Machine-learning estimates, not calculations

hexagonal Dy(0001) on orthorhombic Cu2SnTe3(101); estimated r²SCAN+rVV10; W_sep: 2.06 J/m2
hexagonal V2GaC(0001) on cubic Ta(110); estimated r²SCAN+rVV10; W_sep: 5.39 J/m2
cubic TiW(100) [bcc (100)] on monoclinic LuNbO4(110); estimated r²SCAN+rVV10 (remark: this method failed a lab check: work of separation); W_sep: 1.77 J/m2
Pm-3m NbRh3(110) on Fm-3m Co2FeGa(100); estimated r²SCAN+rVV10; W_sep: 5.08 J/m2
Im-3m V(100) on Pnnm CuSe2(001); estimated r²SCAN+rVV10; W_sep: 4.25 J/m2
hexagonal Tm(0001) on tetragonal AgGaTe2(101); estimated r²SCAN+rVV10 (remark: this method failed a lab check: work of separation); W_sep: 2.34 J/m2
cubic Rh(100) on orthorhombic PdGe(111); estimated r²SCAN+rVV10; W_sep: 4.1 J/m2
P63/mmc Zr3Al3C5(0001) on Fm-3m KH(100); estimated r²SCAN+rVV10 (remark: this method failed a lab check: work of separation); W_sep: 0.83 J/m2
orthorhombic Mg2SiO4(100) on orthorhombic Si2N2O(010); estimated r²SCAN+rVV10; W_sep: 2.54 J/m2
cubic K2PdCl6(111) on rhombohedral NaYS2(0001); estimated r²SCAN+rVV10; W_sep: 0.53 J/m2
cubic Ti3InN(100) on tetragonal MnO2(110); estimated r²SCAN+rVV10 (remark: this method failed a lab check: work of separation); W_sep: 4.02 J/m2
trigonal La2O2S(01-11) on trigonal CaI2(0001); estimated r²SCAN+rVV10; W_sep: 0.24 J/m2